Neural-network predictions for real and hypothetical materials:

Formula & Space group & Method & States at the Fermi level [per eV per atom] \\
\hline
monoclinic Nb1 V1 Y1 & Pm & ML-r²SCAN & 0.94 \\
Sc6Mn5Ge & Cmmm & ML-r²SCAN & 0.81 \\
tetragonal Ga2 Ni5 Zn1 & I4/mmm & ML-r²SCAN & 0.493 \\
monoclinic Ag3 Au8 In1 & P2/m & ML-r²SCAN & 0.276 \\
cubic Ba2 Pd1 Pt1 Sr6 & Fm$\bar{3}$m & ML-r²SCAN & 0.603 \\
Ta10Be5Co9Au6 & P63/mmc & ML-r²SCAN & 0.515 \\
orthorhombic Ge2 Mg1 Ru1 & Cmcm & ML-r²SCAN & 0.205 \\
tetragonal Ag5 Ge2 Rh5 Si3 Y5 & I4$_{1}$md & ML-r²SCAN & 0.435 \\
rhombohedral Br8 Co2 Pb1 Rb1 & R$\bar{3}$ & ML-r²SCAN+U+rVV10 & 0.554 \\
YbRhGe & P-62m & ML-r²SCAN & 1.13 \\
rhombohedral Mg3 Ni2 & R$\bar{3}$ & ML-r²SCAN & 0.493 \\
tetragonal Ag1 Au6 Ge1 & P4/mmm & ML-r²SCAN & 0.316 \\